Note: every value here is a machine-learned estimate of the named method's result; none was calculated or measured. Some random noise has been added.

Based on estimated r2SCAN, the minimum segregation energy (interface minus semiconductor interior, at the most favourable site) for substitutional Sb on the Ge site at the buried interface of Na-covered Ge(111) (remark: an idealized interface) is estimated at about -1.4 eV.
As for a single Zn interstitial at the interface of Ti2Ga3 on Si(111) (remark: an idealized interface), the interfacial segregation energy (energy at the preferred interface site, taking the semiconductor interior as zero) with estimated r2SCAN comes out at -2.6 eV.
The estimated r2SCAN data give the segregation energy for substitutional Sb on the Si site at the plane of contact between a-Mg0.8Al0.2O1.1 and Si(001) (remark: an idealized interface; a learned potential made the glass) as about -0.15 eV.
The interfacial segregation energy obtained with estimated r2SCAN for one Sn atom in place of a host Ge atom located at the Ge(111)/Y5Ge3 boundary (remark: an idealized interface) is -0.30 eV.
For a system consisting of B on a host lattice site at the boundary between Si(110) and a film of HfGa3 (remark: an idealized interface), the estimated r2SCAN interfacial segregation energy (energy at the preferred interface site, taking the semiconductor interior as zero) is -1.0 eV.
Checked the estimated r2SCAN interface segregation energy (referenced to the dopant inside the semiconductor, negative if the best interface site attracts it) for the Be_Ge substitutional defect located at the Ge(001)/Mo3Ge boundary (remark: an idealized interface) and got -0.57 eV.
Using estimated r2SCAN, we find that the segregation energy (dopant energy at the best interface site minus that inside the semiconductor) for Te on the Si sublattice at the interface of Ir (fcc) on Si(111) (remark: an idealized interface) is about -2.1 eV.
Result for one N atom in place of a host Si atom at the junction of RuO2 and SiGe(001) (remark: an idealized interface), estimated r2SCAN level, dopant segregation energy: -2.0 eV.
